Estimates, from a fitted model

# ML-estimated band gap [eV]; ML-estimated formation enthalpy [eV atom⁻¹]
AuSmP$_{2}$Se$_{6}$ 1.66 -0.65
Na$_{0.025}$Zn$_{0.5}$Ag$_{0.225}$In$_{2.25}$O$_{4}$ 3.15 -1.81
Sn$_{4}$TlCs$_{2}$I$_{11}$ 1.97 -0.82
Al$_{0.9}$Ga$_{0.1}$Sb$_{0.7}$As$_{0.3}$ 1.51 -0.35
Tl$_{0.8}$In$_{0.94}$Sn$_{0.06}$Se$_{2}$ 1.68 -0.56
CdTl$_{2}$P$_{2}$S$_{6}$ 2.53 -0.48
Zn$_{0.9}$Hg$_{0.1}$S [P6$_{3}$mc] 2.88 -0.95
ReOCl$_{3.2}$Br$_{0.8}$ 1.71 -0.88
MgRb2GeS4 3.48 -1.28
LaPrSn2O7 [Fd-3m] 4.17 -2.88
ordered KAl$_{0.5}$Ga$_{0.5}$O$_{2}$ 5.41 -2.55
RbTb$_{2}$PO$_{7}$ [C2/c] 5.28 -3.18
AgSrBSe$_{3}$ 2.21 -0.88
La$_{0.24}$Dy$_{2.76}$Ga$_{0.5}$GeS$_{7}$ 2.46 -1.73
CdBa$_{2}$O$_{3}$ 3.18 -2.40
SnH5CI0.74Cl2.26N2 2.69 -0.45